Estimates, from a fitted model

Columns: ML-estimated band gap [eV]; ML-estimated shear modulus [GPa]; ML-estimated modulus of compression [GPa]; ML-estimated Debye θ [K]; ML-estimated melting point [K]
Mn$_2$PdO$_4$: 1.15 54 152 430 1606
K4HgCl6: 4.32 7.4 16.4 160 736
Rb3P: 0.87 5.3 14.4 140 873
Ba$_3$Er$_2$P$_{3.68}$As$_{0.32}$S$_{16}$: 3.18 17.4 34.1 250 1259
BiTeCl$_{0.94}$I$_{0.06}$ (P6$_3$mc): 0.70 11.4 27.3 150 797
Li$_{1.66}$CdSnAg$_{0.34}$S$_4$: 2.48 16.7 41.1 250 1103
Zn$_2$In$_2$Se$_5$: 1.98 19.0 45.3 210 1252
Cs$_{0.04}$Rb$_{0.96}$Zn$_4$As$_3$: 0.91 21.4 37.0 230 1224
CsScSe$_2$: 2.38 24.6 41.7 230 1575
Sn$_{0.92}$In$_{0.08}$O$_2$: 3.91 94 206 530 2004
Ba$_{0.99}$Ni$_{0.01}$CuO$_2$: 1.36 36.4 83 320 1619
Al0.09Ga0.91P: 2.28 53 86 440 1612
Ba$_2$LaInTe$_5$: 1.43 16.6 32.0 170 1369
K$_2$Os$_{0.97}$Ru$_{0.03}$Br$_6$: 1.75 6.1 15.1 120 716
Zr0.99Mn0.01S2: 1.86 25.7 37.7 280 1705
TlPt$_2$O$_3$: 0.76 40.5 118 230 1360